Formula & Space group & System & Method & Remark & Result \\
\hline
Al$_{3}$Co & Fm$\bar{3}$m, cubic & neutral vacant Al site, μ_Al at the Al-rich limit & ML-DFT (r2SCAN) & - & E$_{form}$ -0.17 eV \\
Sn$_{3}$P$_{4}$(100) surface & P$\bar{4}$3m, cubic & - & ML-RPBE & - & RPBE adsorption energy of H -0.11 eV \\
Y(0001)/KMgF$_{3}$(110) interface & - & - & ML-r2SCAN+rVV10 & this method failed a lab check & ideal work of separation 0.95 J m-2 \\
Ir$_{2}$HfSe$_{6}$ & Pnnm, orthorhombic & - & ML-r2SCAN, quasi-harmonic to first order & - & r²SCAN orientation-averaged coefficient of linear thermal expansion at 300 K 8.2 ppm/°C \\